ML estimates for known or invented materials.

Calculations on Pt alloyed with Al (T = 700 K) with ML-r²SCAN yield a Gibbs free energy of grain boundary segregation of 0.00 eV. Calculations on W alloyed with Sn (T = 400 K) with ML-r²SCAN yield a Gibbs free energy of grain boundary segregation of -1.54 eV. Calculations on Sb in Mo at 600 K with ML-r²SCAN yield a Gibbs free energy of grain boundary segregation of -1.13 eV. With ML-r²SCAN, we obtain for Co alloyed with F (T = 450 K) a Gibbs free energy of grain boundary segregation of -1.32 eV. Calculations on Al alloyed with Au (T = 650 K) with ML-r²SCAN yield a Gibbs free energy of grain boundary segregation of -0.44 eV. Calculations on O in Rh at 700 K with ML-r²SCAN yield a Gibbs free energy of grain boundary segregation of -1.15 eV. With ML-r²SCAN, we obtain for Al alloyed with Mn (T = 800 K) a Gibbs free energy of grain boundary segregation of -0.09 eV. Calculations on Te in Pt at 500 K with ML-r²SCAN yield a Gibbs free energy of grain boundary segregation of -0.78 eV. With ML-r²SCAN, we obtain for Ru alloyed with Br (T = 800 K) a Gibbs free energy of grain boundary segregation of -1.54 eV. With ML-r²SCAN, we obtain for Au alloyed with Zn (T = 900 K) a Gibbs free energy of grain boundary segregation of -0.19 eV. Calculations on Ti alloyed with Ga (T = 650 K) with ML-r²SCAN yield a Gibbs free energy of grain boundary segregation of -0.25 eV. With ML-r²SCAN, we obtain for Co alloyed with Sr (T = 850 K) a Gibbs free energy of grain boundary segregation of -1.98 eV. Calculations on Mo alloyed with Ru (T = 850 K) with ML-r²SCAN yield a Gibbs free energy of grain boundary segregation of -0.92 eV. With ML-r²SCAN, we obtain for Ni alloyed with Te (T = 900 K) a Gibbs free energy of grain boundary segregation of -0.91 eV. With ML-r²SCAN, we obtain for Co alloyed with Y (T = 700 K) a Gibbs free energy of grain boundary segregation of -1.50 eV. Calculations on Ni alloyed with Sr (T = 800 K) with ML-r²SCAN yield a Gibbs free energy of grain boundary segregation of -2.17 eV.